Surrogate-model predictions for known or invented materials:

Compound	Symmetry	Theory	Estimated energy band gap [eV]
C₇H₁₁Br₃O	P1̄	ML-r2SCAN+rVV10	3.8
Te3Bi2	Immm	ML-r2SCAN+rVV10	0.3
Ca₃Al₃V₂AgRh₂	Cccm	ML-r2SCAN meta-GGA	0.0
La2Ti5Co6Ga2Sb5	I-4m2	ML-r2SCAN meta-GGA	0.0
Sr₄Ti₄N₇	P4̄2m	ML-r2SCAN meta-GGA	0.0
V₂SiO₆	P1̄	ML-r2SCAN+U	1.0
Co₃RuPd₂	P4mm	ML-r2SCAN meta-GGA	0.0
Ni₅CuP₄	I4̄m2	ML-r2SCAN meta-GGA	0.0